I₁₁P₃Zn's ML-estimated incompressibility is 12.4 GPa.

BaCe₀.₈₈Y₀.₁₂O₂.₉₂₅'s ML-estimated incompressibility is 108 GPa.

V₀.₁₅TaPt₁.₉Ni₀.₁'s ML-estimated incompressibility is 286 GPa.

ClFeS's ML-estimated incompressibility is 30.6 GPa.

AsFMgZn's ML-estimated incompressibility is 47.0 GPa.

LaNbS₄ (C2/c)'s ML-estimated incompressibility is 69 GPa.

Ge₂Rh's ML-estimated incompressibility is 165 GPa.

Al₂Cu₃'s ML-estimated incompressibility is 134 GPa.

Sn0.03Au0.97's ML-estimated incompressibility is 137 GPa.

Zr₀.₄₆Ni₀.₅₄'s ML-estimated incompressibility is 133 GPa.

As₇Cd₆Ni₁₆'s ML-estimated incompressibility is 133 GPa.